- SrCa3Y18Ir6 (I4/mmm): ML-DFT-r2SCAN absorption cross section per particle volume (C_abs/V) for a small sphere immersed in water, 400 to 700 nm 23 μm²/μm³
- triclinic B12H8O3 (No. 2): ML-r2SCAN+rVV10 minimum lattice thermal conductivity 1.1 W m-1 K-1